Estimated by a model fitted to DFT

Formula & Theory & Work of separation [J/m²] \\
\hline
WO3(001) [P4/nmm]/Bi2GeO5(110) [Cmc2_1] interface & estimated r²SCAN+rVV10 & 0.3 \\
Bi3Se4(0001) [R-3m]/Hf2S(0001) [P6_3/mmc] interface & estimated r²SCAN+rVV10 & 3.48 \\